Properties predicted by machine learning for known or invented materials:

When Ba2PoF2 [I4/mmm] (T/K = 300) is calculated with ML-r2SCAN+rVV10, the isotopically pure lattice thermal conductivity is 3.2 W/(m K).

When In and Y on each other's sites in YInO2F2 [P-4m2] (charge: 0) is calculated with ML-DFT-r2SCAN, the energy to exchange two nearby atoms is 0.7 eV.